Rough figures, taken from calculations and perturbed at random

At the approximate r2SCAN level, diffusion of interstitial Hf in La2O3 in No. 164 (hexagonal, q = +2, unpaired electrons: 2) (remark: The lowest form's or the saddle's largest moves, in the smaller cell and then in HSE06, add up to over 0.8 Å, so HSE06's value is less sure) shows a migration barrier within the (0 0 1) plane of 2.77 eV.